Surrogate-model predictions

| Crystal | Functional | Remark | Work of interfacial separation [J m⁻²] |
|---|---|---|---|
| Ti8C5(01-12)/ScSb(100) | surrogate r2SCAN+rVV10 | - | 2.3 |
| TiSe2(0001)/TiSi(110) | surrogate r2SCAN+rVV10 | - | 0.9 |
| ScRh3(110)/Ba2MgWO6(100) | surrogate r2SCAN+rVV10 | this method failed a lab check: work of separation | 2 |
| MgS(100)/CaWO4(001) | surrogate r2SCAN+rVV10 | - | 1.1 |